| Compound | Theory | Unrelaxed W_sep [J/m²] |
|---|---|---|
| monolayer SnS2 on Tl(10-10) | ML-r²SCAN+rVV10 | 0.5 |